Estimated by a model fitted to DFT

ML-predicted r2SCAN+rVV10 gives cubic NiAl(110) grown on tetragonal TiAl(001) a work of separation (WoS) of 4.12 J m-2. ML-predicted r2SCAN+rVV10 gives rhombohedral PdCoO₂(011̄2) grown on bcc Li(110) a work of separation (WoS) of 2.64 J m-2. ML-predicted r2SCAN+rVV10 gives L12 VIr₃(100) grown on cubic Na₂S(111) (remark: this method failed a lab check: work of separation) a work of separation (WoS) of 1.19 J m-2. ML-predicted r2SCAN+rVV10 gives orthorhombic LaRh(010) grown on bcc Nb(111) a work of separation (WoS) of 2.44 J m-2. ML-predicted r2SCAN+rVV10 predicts that tetragonal NbAs(001) grown on pyrochlore Gd₂Ti₂O₇(100) (remark: this method failed a lab check: work of separation) has a work of separation (WoS) of 1.2 J m-2. ML-predicted r2SCAN+rVV10 predicts that β′-TaRu(101) grown on cubic ScPdSb(100) (remark: this method failed a lab check: work of separation) has a work of separation (WoS) of 2.62 J m-2. ML-predicted r2SCAN+rVV10 gives tetragonal TaO₂(100) grown on bcc Na(100) a work of separation (WoS) of 0.81 J m-2. ML-predicted r2SCAN+rVV10 predicts that Pd(001)/C40-type TaSi₂(112̄1) (remark: this method has passed no lab check, and failed one on pairs that react) has an interfacial cleavage energy of 4.41 J m-2.